Surrogate-model predictions

[surrogate r²SCAN+rVV10] orthorhombic Y₃Ge₅ (011)/tetragonal MnGa (001): work of separation per unit area = 2.64 J/m²
[surrogate r²SCAN+rVV10] fcc Ni (111)/tetragonal Mo₅Si₃ (100): work of separation per unit area = 4.54 J/m²
[surrogate r²SCAN+rVV10] cubic Co₂MnSi (111)/hexagonal Zn (0001): work of separation per unit area = 3.18 J/m²
[surrogate r²SCAN+rVV10] CsCl-type ThTe (110)/chalcopyrite CaGeN₂ (110) (remark: this method failed a lab check: work of separation): work of separation per unit area = 2.05 J/m²
[surrogate r²SCAN+rVV10] Pbcn V2C(010) on P42/mnm RuO2(100): work of separation per unit area = 4.93 J/m²
[surrogate r²SCAN+rVV10] hexagonal La (0001)/A15 Cr₃Si (111): work of separation per unit area = 3.36 J/m²
[surrogate r²SCAN+rVV10] Sc(0001) on ZrO2(111) (baddeleyite structure) (remark: this method failed a lab check: a work of adhesion's change between two substrates): interface separation energy = 2.22 J/m²
[surrogate r²SCAN+rVV10] Fm-3m LaSe(100) on Fm-3m TaN(100): work of separation per unit area = 1.22 J/m²
[surrogate r²SCAN+rVV10] hexagonal PtSn (101̄1)/L21 Co₂FeAl (100): work of separation per unit area = 3.35 J/m²
[surrogate r²SCAN+rVV10] cubic La (111)/monoclinic ZrSe₃ (001) (remark: this method failed a lab check: work of separation): work of separation per unit area = 2.1 J/m²
[surrogate r²SCAN+rVV10] bcc Ta (100)/hexagonal MoSe₂ (0001) (remark: this method failed a lab check: work of separation): work of separation per unit area = 1.76 J/m²
[surrogate r²SCAN+rVV10] P-1 Nb2Se9(010) on R-3m KHoS2(10-14): work of separation per unit area = 0.52 J/m²